A fitted model's guesses for possibly hypothetical materials (not calculations).

| Compound | Space group | Method | Spectral reflectance R(λ) at 450 nm [%] |
|---|---|---|---|
| Sr2AlCu3Ni10Pt6 | P63/mmc | ML-r²SCAN | 56.1 |
| Hg2GeN2 | Cmce | ML-r²SCAN | 30.6 |